Surrogate-model predictions

| Crystal | Theory | Remark | Reversible work per unit area to separate the interface into two free surfaces [J/m^2] |
|---|---|---|---|
| Ta(110) on SrVO3(110) (cubic perovskite structure) | estimated r²SCAN+rVV10 | this method has passed no lab check, and failed one on pairs that react | 2.75 |